Output of a DFT surrogate for real and hypothetical materials (not first-principles results).

Ga4Sr7Se13 (Pm, #6)
functional: ML-r2SCAN+rVV10
elastic constant (C12): 24 GPa

Mo2Ru4CoNb (P-4m2, #115)
functional: ML-r²SCAN
elastic constant (C12): 194 GPa

Au18Pd15Mo3CuTi7 (Cmm2, #35)
functional: ML-r²SCAN
elastic constant (C12): 145 GPa

Cr4C3SeS16 (Pmm2, #25)
functional: ML-r2SCAN+rVV10
elastic constant (C12): 14 GPa

Ti2Te3 (R-3c)
functional: ML-r2SCAN+rVV10
elastic constant (C12): 37 GPa

ZnCu2AuSc4 (P4/mbm, #127)
functional: ML-r²SCAN
elastic constant (C12): 71 GPa

ordered NbSe0.5S0.5 (R3m, #160)
functional: ML-r²SCAN
elastic constant (C12): 103 GPa

Ba2Ni4Zn3Sn (P-4m2)
functional: ML-r²SCAN
elastic constant (C12): 32 GPa

Zr6SiAl2 (P-62m, #189)
functional: ML-r²SCAN
elastic constant (C12): 75 GPa

Ba3O2 (R-3m, #166)
functional: ML-r2SCAN+rVV10
elastic constant (C12): 25 GPa

Au6TiMg3Th3La4 (P4/nmm, #129)
functional: ML-r²SCAN
elastic constant (C12): 54 GPa

IrRuB3 (Cmcm, #63)
functional: ML-r²SCAN
elastic constant (C12): 200 GPa

Ni4Tc7HfAs18 (Im-3m, #229)
functional: ML-r2SCAN+rVV10
elastic constant (C12): 91 GPa

Au2RhAgNi2Ca2 (Pm, #6)
functional: ML-r²SCAN
elastic constant (C12): 74 GPa

Mg7F18 (P-1)
functional: ML-r2SCAN+U
elastic constant (C12): 45 GPa

Re3Sc2Si4 (P4_12_12, #92)
functional: ML-r²SCAN
elastic constant (C12): 132 GPa

Hf5NaS8 (P2/m, #10)
functional: ML-r²SCAN
elastic constant (C12): 32 GPa

Rh6AgY8Ca (P2_1/m, #11)
functional: ML-r²SCAN
elastic constant (C12): 59 GPa

SnNiMnP (R3m, #160)
functional: ML-r²SCAN
elastic constant (C12): 58 GPa

Ca2BaF6 (P-1, #2)
functional: ML-r²SCAN
elastic constant (C12): 47 GPa

V6Si5Fe (Immm)
functional: ML-r²SCAN
elastic constant (C12): 117 GPa

FeCa3SbO7 (I4mm, #107)
functional: ML-r2SCAN+U and HSE06
elastic constant (C12): 87 GPa

Sc2GeSe4 (C2, #5)
functional: ML-r2SCAN+rVV10
elastic constant (C12): 26 GPa

NiMnRaO6 (Aea2, #41)
functional: ML-r²SCAN
elastic constant (C12): 76 GPa